Estimated by a model fitted to DFT

Calculations on P6/mmm LaCu₂ (10-11)/Fm-3m LaH₂ (111) with estimated r²SCAN+rVV10 yield an interfacial work of separation of 1.3 J/m2.

Calculations on Pm-3m ScAl3(110) on F-43m InSb(110) with estimated r²SCAN+rVV10 (remark: this method failed a lab check: work of separation) yield an interfacial work of separation of 1.4 J/m2.

Calculations on Pm-3m TiTc (100)/P4/mmm FePd (101) with estimated r²SCAN+rVV10 yield an interfacial work of separation of 4.5 J/m2.

Calculations on Pnma CaZrO₃ (100)/P-4m2 Si₃Ge (110) [diamond structure (100)] with estimated r²SCAN+rVV10 yield an interfacial work of separation of 1.6 J/m2.

With estimated r²SCAN+rVV10, we obtain for Cmc2₁ Cs₂S₃ (110)/F-43m AlP (111)A an interfacial work of separation of 0.5 J/m2.

Calculations on P-4m2 InGaSb₂ (100) [zincblende (110)]/F-43m SiC (110) with estimated r²SCAN+rVV10 yield an interfacial work of separation of 1.7 J/m2.

With estimated r²SCAN+rVV10, we obtain for C2/m Ga₂O₃ (100)/Pnnm FeSe₂ (001) an interfacial work of separation of 0.5 J/m2.

Calculations on Pm-3m ErMg (100)/R32 Ni₃Se₂ (10-11) with estimated r²SCAN+rVV10 yield an interfacial work of separation of 3 J/m2.

With estimated r²SCAN+rVV10, we obtain for I4/mmm WSi₂ (110)/Fd-3m HfMo₂ (100) an interfacial work of separation of 4.5 J/m2.

With estimated r²SCAN+rVV10, we obtain for P3₁21 BaZnO₂ (10-10)/Fm-3m BaF₂ (110) an interfacial work of separation of 1 J/m2.

Calculations on Pm-3m ThRh3(110) on Fm-3m Pd(110) with estimated r²SCAN+rVV10 yield an interfacial work of separation of 4.1 J/m2.

With estimated r²SCAN+rVV10, we obtain for V(110) on Al-ended Nb2AlC(0001) (211 MAX structure) (remark: this method has passed no lab check, and failed one on pairs that react) an interfacial work of separation of 4.2 J/m2.